| compound | functional | remark | density [g/cm³] |
|---|---|---|---|
| non-crystalline Te-Ge-Sb (24 at.% Ge and 13 at.% Sb, balance Te) | ML-r2SCAN+rVV10 | a learned potential made the glass | 5.60 |